Calculated results with some random noise added

Within approximate HSE06, a nearest-neighbor pair of a Cu interstitial and N in place of one O atom in monoclinic HfO2 (remark: the host may rearrange around N_O–Cu_i(+6); N_O–Cu_i(+6) may not be converged; the host may rearrange around N_O(+6); N_O(+6) may not be converged) is found to have a pair binding energy for a Fermi level at the host's own trapped hole's level of -3.04 eV.

Li on the Ga sublattice and Cd on the Ga sublattice on neighbouring sites in hexagonal GaN was studied in approximate HSE06, where its energy released by the reaction Cd_Ga(-1) + Li_Ga(-1) → Cd_Ga–Li_Ga(-2) equals 0.26 eV.